Values estimated by a neural network for possibly hypothetical materials:

With ML-r²SCAN, we obtain for AuCu<sub>4</sub>Si<sub>3</sub>Y<sub>2</sub> in P-4m2, no. 115 a predicted band gap with SOC of 0.00 eV.